Estimates for ideal, clean interfaces

Fm-3m Ac(111) on C2/m MgMoO4(110)
functional: ML-estimated r²SCAN+rVV10
remark: this method failed a lab check: work of separation
work of separation: 1.49 J/m²

cubic TbMg(100)/cubic PdCu3(111)
functional: ML-estimated r²SCAN+rVV10
work of separation: 3 J/m²

Cr(110) on Co-ended CoSi(111) (FeSi structure)
functional: ML-estimated r²SCAN+rVV10
remark: this method has passed no lab check, and failed one on pairs that react
work of separation: 3.76 J/m²

rhombohedral diyttrium carbide (0001)/orthorhombic Cu2CdSiS4(010)
functional: ML-estimated r²SCAN+rVV10
remark: this method failed a lab check: work of separation
work of separation: 1.94 J/m²

tetragonal tin(IV) fluoride (001)/cubic copper vanadium selenide (100)
functional: ML-estimated r²SCAN+rVV10
work of separation: 0.47 J/m²

hexagonal niobium nitride (10-10)/cubic PtSn2(110)
functional: ML-estimated r²SCAN+rVV10
work of separation: 1.1 J/m²

Im-3m Na(100) on Fm-3m Pt(111)
functional: ML-estimated r²SCAN+rVV10
work of separation: 2.11 J/m²

cubic HfW2(110)/cubic LaZn(110)
functional: ML-estimated r²SCAN+rVV10
work of separation: 3.55 J/m²

orthorhombic calcium orthogermanate (010)/tetragonal zirconia(100)
functional: ML-estimated r²SCAN+rVV10
work of separation: 1.64 J/m²

Mo-terminated molybdenum diboride (0001) (rhombohedral molybdenum diboride type) covered by gallium(010)
functional: ML-estimated r²SCAN+rVV10
remark: this method has passed no lab check, and failed one on pairs that react
work of separation: 3.82 J/m²

hexagonal zirconium(10-11)/orthorhombic yttrium scandate (001)
functional: ML-estimated r²SCAN+rVV10
remark: this method failed a lab check: work of separation
work of separation: 2.36 J/m²

orthorhombic strontium pyrotantalate (010)/trigonal silicon nitride (10-10)
functional: ML-estimated r²SCAN+rVV10
work of separation: 2.08 J/m²

Fm-3m Cu(100) on P4/mmm FePd(001)
functional: ML-estimated r²SCAN+rVV10
work of separation: 3.2 J/m²

P4/nmm TaMoN(001) on Fm-3m Co2MnSi(111)
functional: ML-estimated r²SCAN+rVV10
work of separation: 2.68 J/m²

orthorhombic Y3Ge5(010)/monoclinic yttrium niobate (010)
functional: ML-estimated r²SCAN+rVV10
remark: this method failed a lab check: work of separation
work of separation: 1.01 J/m²

cubic indium monotelluride (110)/rhombohedral ScAlCO(01-12)
functional: ML-estimated r²SCAN+rVV10
remark: this method failed a lab check: work of separation
work of separation: 0.69 J/m²

cubic MgPd(110)/hexagonal Y5Ge3(10-10)
functional: ML-estimated r²SCAN+rVV10
work of separation: 2.37 J/m²

cubic dititanium carbide (111)/tetragonal Hf3Ge2(111)
functional: ML-estimated r²SCAN+rVV10
work of separation: 4.26 J/m²

cubic copper(111)/orthorhombic tungsten diphosphide (010)
functional: ML-estimated r²SCAN+rVV10
work of separation: 2.09 J/m²

orthorhombic Sr3SiO(010)/tetragonal Ba2OTe(001)
functional: ML-estimated r²SCAN+rVV10
work of separation: 0.67 J/m²

hexagonal Hf5Ge3(10-10)/cubic thorium(111)
functional: ML-estimated r²SCAN+rVV10
work of separation: 2.96 J/m²

Fm-3m Ir(100) on F-43m CdS(110)
functional: ML-estimated r²SCAN+rVV10
remark: this method failed a lab check: work of separation
work of separation: 2.18 J/m²

Pm-3m ZrRh3(111) on Pm-3m TmAu(110)
functional: ML-estimated r²SCAN+rVV10
work of separation: 3.57 J/m²

trigonal zirconium ditelluride (0001)/tetragonal zirconium germanate (001)
functional: ML-estimated r²SCAN+rVV10
remark: this method failed a lab check: work of separation
work of separation: 0.28 J/m²

orthorhombic yttrium monosilicide (001)/hexagonal niobium gallium carbide (0001)
functional: ML-estimated r²SCAN+rVV10
work of separation: 3.19 J/m²

orthorhombic Ir2Si(010)/cubic potassium(110)
functional: ML-estimated r²SCAN+rVV10
work of separation: 1.4 J/m²

NiAl(110) on Mo2N(100) (anti-anatase structure)
functional: ML-estimated r²SCAN+rVV10
remark: this method has passed no lab check, and failed one on pairs that react
work of separation: 2.99 J/m²

rhombohedral Pd20Te7(11-20)/monoclinic alumina(100)
functional: ML-estimated r²SCAN+rVV10
remark: this method failed a lab check: work of separation
work of separation: 0.56 J/m²

hexagonal strontium(10-11)/tetragonal Ta3B2(110)
functional: ML-estimated r²SCAN+rVV10
work of separation: 2.29 J/m²

monoclinic Lu2WO6(101)/rhombohedral boron subarsenide (0001)
functional: ML-estimated r²SCAN+rVV10
work of separation: 2.92 J/m²

P-3m1 Sc2C(0001) on I-42d CuInSe2(101)
functional: ML-estimated r²SCAN+rVV10
remark: this method failed a lab check: work of separation
work of separation: 2.45 J/m²

cubic thorium mononitride (111)/hexagonal gallium(II) sulfide (0001)
functional: ML-estimated r²SCAN+rVV10
remark: this method failed a lab check: work of separation
work of separation: 1.73 J/m²